ML estimates for materials that may not exist (not first-principles results).

compound  space group  system  method  remark  result
amorphous Sn36W31Zn21Ga12 oxide  -  -  ML-r2SCAN+rVV10  a learned potential made the glass  mass density 6.23 g cm⁻³
Pd₂Zn₄NbMnSc₈  C222₁  -  ML-r2SCAN  -  ħω_p 2.46 eV
PdBa₂Rb₆  P3̄m1  (101) facet  ML-r2SCAN+rVV10  -  specific surface energy 0.15 J/m^2
C₁₆H₂₀N₂  P2₁/c  V_N⁰ center, N-rich  ML-r2SCAN+rVV10  -  ΔE_f 1.99 eV
film of cubic LaB₆(111) on rhombohedral AgScO₂(0001)  -  -  ML-r2SCAN+rVV10 with HSE06 band edges  this method failed a lab check  Φ_Bn 2.04 eV
Na2P2O7  C2/m  -  ML-HSE06  -  high-frequency dielectric constant ε_∞ 2.24
Ir₄Co₄InHf₃Sr₈  R3m  -  ML-r2SCAN  -  ħω_p 1.80 eV
non-crystalline TaSiMgON (17.4 at.% Ta, 15 at.% Si, 2.4 at.% Mg, 43.7 at.% O and 21.5 at.% N)  -  -  ML-r2SCAN  a learned potential made the glass  E_form -2.21 eV atom⁻¹